Estimates, from a fitted model

For each compound: ML-estimated thermal conductivity [W/(cm K)]; ML-estimated Debye temperature [K]; ML-estimated Young's modulus E [GPa]; ML-estimated melting point [kelvin]; ML-estimated bulk modulus [GPa]
LaCoSb2 0.119, 277, 106, 1595, 80
Nb7Te12 0.0238, 190, 72, 1559, 48
Fe6In3PO16 0.0488, 475, 154, 1618, 170
BaCe0.7Ho0.15La0.05In0.1O2.85 0.0193, 353, 129, 2010, 100
LiLu0.17Al0.83F4 0.0430, 512, 101, 1000, 72
Se1.4PdS0.6O6 (P21/c) 0.0295, 239, 36.7, 714, 24
Mn3Sn2Te6 0.0117, 151, 39.0, 994, 28
BaSnAs2 0.0167, 212, 52, 1179, 43
Zn(InO2)2 0.124, 431, 168, 2098, 170
In0.3Cr0.7Se 0.0134, 215, 58, 1247, 50
Ca4Ga2O7 0.0373, 465, 129, 1875, 110
K5Ga3Se7 0.0115, 184, 26.8, 1029, 22
Sr8Sn3Ge 0.0065, 201, 39.9, 1479, 28
CsAlI4 (caesium tetraiodoaluminate) 0.00439, 95.2, 10.8, 642, 9
La3Ga5O12 (lanthanum gallium garnet) 0.0462, 452, 156, 1933, 140
NaGdTe4 0.0101, 177, 39.6, 1180, 31